Predictions of a model fitted to DFT for materials that may not exist

crystal, space group, theory, ionic permittivity
PtBe2Pr2O7, No. 113, ML-r2SCAN, 8
Y2NiTiO6, P21/c, ML-r2SCAN+U and HSE06, 18
PTeSe2, No. 58, ML-r2SCAN and r2SCAN+rVV10, 1.4
ZnMgBaF6, No. 149, ML-r2SCAN, 6
PdS2O6, No. 14, ML-r2SCAN and r2SCAN+rVV10, 2.0
ordered Sn0.75Ge0.25Te, No. 160, ML-r2SCAN and HSE06, 75
GaBe2AgO4, No. 121, ML-r2SCAN, 5
ordered Mg0.8Zn0.2O, No. 12, ML-r2SCAN+U and HSE06, 9
Sr2MnF6, Cmce, ML-r2SCAN, 6
La17LuBi6O36, P1, ML-r2SCAN, 16
H16PdC14N4O18, No. 14, ML-r2SCAN and r2SCAN+rVV10, 2.1
VNaCs2Br6, No. 225, ML-r2SCAN+U+rVV10 and HSE06, 3.4